ML estimates for materials that may not exist (not calculations).

Formula; Symmetry; Functional; Result
tetragonal intermetallic Ir₂Zn₂Sn; P4/mbm; ML-DFT (r2SCAN); product of resistivity and mean free path 13.7 ×10⁻¹⁶ Ω m²
tetragonal barium scandium indium oxide BaSc₃InO₂; P4/nmm; ML-DFT-PBEsol; mass per unit volume 4.94 g/cm³
rhombohedral Hg1 O3 Pd2 Te3; R3̄; ML-DFT (r2SCAN); ε″ (interband, 2 eV) 9.8
monoclinic gallium tin selenide Ga₂Sn₃Se₆; C2/m; ML-r2SCAN+rVV10; atomization energy per atom with SOC 3.27 eV atom⁻¹
Ba4Sr2Ca3P6; Cmc21; ML-r2SCAN+rVV10; crystal binding energy relative to isolated atoms 3.97 eV atom⁻¹
orthorhombic Ca2 Cl1 O4 P1; Pna2₁; ML-r2SCAN shifted to the HSE06 gap; static refractive index n(0) 1.68
orthorhombic intermetallic LaZn₃W; Cmme; ML-DFT (r2SCAN); C66 40.7 GPa
RaIn2GeS6; P1; ML-hybrid DFT (HSE06); estimated lowest direct bandgap including spin-orbit interaction 3.25 eV